Estimated by a model fitted to DFT

| Compound | Theory | Remark | Work of separation [J/m²] |
|---|---|---|---|
| B2 PrHg(110) covered by cubic MgAu(111) | ML-predicted r2SCAN+rVV10 | - | 2 |
| cubic Li2S(111) covered by face-centered cubic Pd(111) | ML-predicted r2SCAN+rVV10 | this method failed a lab check: work of separation | 1.1 |